Estimates, from a fitted model

Columns: ML-estimated resistivity [μΩ cm]; ML-estimated Debye temperature Θ_D [K]; ML-estimated coefficient of linear thermal expansion [10⁻⁶ K⁻¹]; ML-estimated formation enthalpy [eV/atom]; ML-estimated bulk modulus [GPa]
K$_{0.95}$Ni$_{1.86}$Se$_{1.94}$S$_{0.06}$ | 290, 210, 28.3, -0.63, 37.9
Nb$_{5}$As$_{4}$ | 190, 360, 9.2, -0.66, 130
PtIn | 18, 230, 10.7, -0.55, 138
LuFe$_{3}$B$_{2}$ | 100, 460, 10.0, -0.41, 184
CaRu$_{4}$Sb$_{12}$ | 430, 270, 10.8, -0.32, 100
TaNb$_{2}$Ga | 79, 270, 7.8, -0.20, 197
Co$_{1.15}$Ni$_{0.1}$Ge | 77, 430, 12.2, -0.23, 173
Ce0.16La1.84C2.931 | 220, 330, 9.9, -0.36, 89
La$_{0.63}$Y$_{0.37}$ | 90, 160, 8.1, -0.05, 32.0
CuTe$_{4}$Sb | 150, 170, 15.2, -0.12, 36.1
CuSi | 15, 430, 13.0, -0.04, 119
NbSiP (P4/nmm) | 120, 590, 8.0, -0.79, 185
Fe$_{0.7}$In$_{0.3}$Sb | 120, 270, 15.5, -0.09, 73
In0.8Pt3.2 | 34, 230, 10.3, -0.32, 228
GdCo$_{3}$Ge | 140, 350, 11.9, -0.44, 129
P$_{2}$Pt$_{5}$ | 74, 200, 10.1, -0.41, 218